At the ML-r2SCAN level, ScNi5Ga7 (P4mm, No. 99) shows a predicted band gap of 0.00 eV.
At the ML-r2SCAN+rVV10 level, CaSbSe2F (P4/nmm, No. 129) shows a predicted band gap of 0.06 eV.
According to ML-r2SCAN, BeHfWN4 (P4122) has a predicted band gap of 1.16 eV.
According to ML-r2SCAN+rVV10, Sb3CrO (Pnma) has a predicted band gap of 0.00 eV.